Machine-learning estimates

ML-r2SCAN+rVV10 gives the radium cadmium chloride RaCd₃Cl₈ [P4̄m2] a heat of formation of -1.8 eV per atom.

ML-r2SCAN predicts that the yttrium nickel silicide Y₄Ni₃Si [Pmm2] has a heat of formation of -0.5 eV per atom.

ML-r2SCAN gives Co₃Sb₈As₄Pd₆ [C2/m] a heat of formation of -0.3 eV per atom.

ML-r2SCAN predicts that Cu₃SF₂ [Imm2] has a heat of formation of -0.9 eV per atom.